# Approximate values from a learned model for real and hypothetical materials (not first-principles results)

1. Zn2Au2Ag2Lu (R-3m, No. 166): ML-r2SCAN minimum plasma energy ħω_p 5.1 eV